README: all listed values are machine-learned estimates of what the stated method would give and should not be cited as calculations or measurements. Some random noise has been added.

For a manganese–sulfur defect pair (Mn$_\text{i}$–S$_\text{i}$) in cassiterite (SnO$_{2}$), ML-estimated HSE gives the association energy (> 0 is attractive) for neutral defects as about 1.9 eV.
Applied to the dopant-decorated vacancy NV in diamond-cubic Ge (Fd-3m) after capturing one B atom in an interstitial position, ML-estimated HSE gives the trap binding energy (last interstitial only, all species neutral, positive if trapped) as 4.49 eV.
Method: ML-estimated HSE; property: binding energy (positive if they attract) (between neutral defects); structure: a complex of gold at the gallium position and a titanium interstitial defect in zinc-blende GaSb; value: 1.5 eV.
When W at an interstitial site where Ta meets Ge(110) (remark: an idealized interface) is treated with ML-estimated r²SCAN, the interface segregation energy (lowest-energy interface site minus semiconductor bulk site) is about -3.4 eV.
In this work, the segregation energy (negative when the best interface site is more stable than a site inside the semiconductor) for an interstitial Sc atom sitting between the V5Si3 (relaxed from COD 1539602) film and the Ge(100) surface (remark: an idealized interface) at the ML-estimated r²SCAN level is -2.9 eV.
If you need the interfacial segregation energy (energy at the preferred interface site, taking the semiconductor interior as zero) for Ag at an interstitial site at an interface site in the Au2Ga/Si(110) stack (remark: an idealized interface), ML-estimated r²SCAN gives -1.7 eV.
The ML-estimated HSE result for the pairing energy (energy cost of separating the pair) for neutral defects of Zr on Ge's site next to interstitial Hf in diamond-cubic Ge (Fd-3m) is about 2.03 eV.
ML-estimated HSE predicts the binding energy (neutral pair from neutral constituents, > 0 is attractive) for the Ni-Bi pair (Niᵢ–Bi_Si) in zinc-blende SiGe (#216, ordered alloy) to be about 0.4 eV.
The binding energy (positive if they attract) (between neutral defects) obtained with ML-estimated HSE for a nearest-neighbor N_i–Ru_i pair in rutile germanium dioxide is about 3.8 eV.
The ML-estimated HSE number for the association energy for neutral defects (> 0 is attractive) of O on Si's site next to Re on Si's site in diamond cubic Si (Fd-3m) is about 2.1 eV.
According to ML-estimated r²SCAN, the segregation energy per dopant atom for Sb on a host lattice site placed at the LaSi (FeB type)-on-Ge(100) interface (remark: an idealized interface) equals -1.3 eV.
For a vacancy whose nearest neighbours include two B and one Al in diamond-cubic Ge (Fd-3m), the overall cluster binding energy (all species neutral, positive when more stable than the fully separated parts) expected from ML-estimated HSE is about 0.4 eV.
ML-estimated r2SCAN+rVV10 work of separation (relaxed, with the impurity staying on whichever surface gives the lower energy) for Cr(110) deposited over 5.2 C atoms per square nanometre on VC(001) (rock salt type) (remark: this method has passed no lab check, and failed one on pairs that react): 2.4 J m-2.
For an overlayer of Al3Sc(111) on TaN(001) (rock salt structure) with S at 7.6 atoms per nm² at the buried interface (remark: this method has passed no lab check, and failed one on pairs that react), we find the ML-estimated r2SCAN+rVV10 work of separation (relaxed, with the impurity staying on whichever surface gives the lower energy) to be about 1.60 J m-2.
